# Neural-network predictions for materials that may not exist (not simulated directly)

Within ML-r2SCAN+rVV10, bilayer CrTe (remark: this method failed a lab check) is found to have a work of separation of 0.410 J/m². Within ML-r2SCAN+rVV10, 2L 1T-GeSe₂ (remark: this method failed a lab check) is found to have a work of separation of 0.262 J/m². bilayer CdBr₂ was studied in ML-r2SCAN+rVV10 (remark: this method failed a lab check), where its work of separation equals 0.185 J/m². Within ML-r2SCAN+rVV10, bilayer SrHCl (remark: this method failed a lab check) is found to have a work of separation of 0.374 J/m². bilayer AcSiSe was studied in ML-r2SCAN+rVV10 (remark: this method failed a lab check), where its work of separation equals 0.319 J/m². Within ML-r2SCAN+rVV10, bilayer Mn₂NbP₄ (remark: this method failed a lab check) is found to have a work of separation of 0.440 J/m². Within ML-r2SCAN+rVV10, bilayer AlGeS₃ (remark: this method failed a lab check) is found to have a work of separation of 0.250 J/m². bilayer InSe was studied in ML-r2SCAN+rVV10 (remark: this method failed a lab check), where its work of separation equals 0.240 J/m².